Estimated by a model fitted to DFT

o-hafnium(IV) oxide (space group Pca2<sub>1</sub>), interstitial lithium paired with boron incorporated on the hafnium sublattice
functional: ML-HSE06 hybrid DFT
remark: shallow levels aren't counted
(+3/+2) triple donor level above the valence band: 0.36 eV